formula & symmetry & case & theory & remark & result \\
\hline
CaAl₂Te₄ & P4/nbm, No. 125 & uranium substitutional on calcium & ML-hybrid DFT (HSE06) & further charges may be stable & (+1/0) thermodynamic transition level above the valence band edge 0.8 eV \\
SrCa₄Ag(001) & P2₁/m, No. 11 & - & ML-DFT (r2SCAN) & - & ΔE_OOH* (r2SCAN) 1.1 eV \\
a-AlHfSiOx (Al:Hf:Si = 37:37:26) & - & - & ML-DFT (r2SCAN) & a learned potential made the glass & static dielectric constant ε_0 10 \\
Sm2ScV3Fe2O15 & P21/c & - & ML-hybrid DFT (HSE06) & 4f levels left out & estimated bandgap 3.8 eV \\
Cr₄Co₆TePt₈ & Cmm2, No. 35 & - & ML-DFT (r2SCAN) & - & estimated bandgap 0.0 eV \\
Hg₀.₆₂₅Cd₀.₃₇₅Se–MgS₀.₃₇₅Se₀.₄₃₇₅Te₀.₁₈₇₅ heterointerface, (001) orientation, at the in-plane lattice constant of GaSb & - & - & ML-HSE06 with spin–orbit coupling & this method failed a lab check & CBO (second layer − the first layer) 1.7 eV \\
Rb2PbCl4 & Pbam & (010) surface, from the bulk band edges & ML-hybrid DFT (HSE06) & - & ionization potential 6.1 eV \\
Ac₂PbSe & P4/mmm, No. 123 & - & ML-r2SCAN+rVV10 & - & ħω_p 2.2 eV \\
NbPtCuZn & F-43m & - & ML-DFT (r2SCAN) & - & ħω_p 1.8 eV \\
KPb₂O₄Br(010) & Cmcm, No. 63 & - & ML-DFT (r2SCAN) & - & surface energy 0.2 J/m^2 \\
Hf₁₀CdN₃ & I4/mmm, No. 139 & - & ML-optB86b-vdW & - & estimated bandgap 0.0 eV \\
a-GeAlScOx (Ge:Al:Sc = 47:46:7) & - & - & ML-DFT (r2SCAN) & a learned potential made the glass & formation energy E_f -2.6 eV per atom \\